- SrV2TeO7 (No. 2), evaluated at temperature T = 300 K: ML-r²SCAN+U κph 2.86 W m-1 K-1
- GdZnPO (No. 166), evaluated at temperature T = 300 K: ML-r2SCAN κph 8.5 W m-1 K-1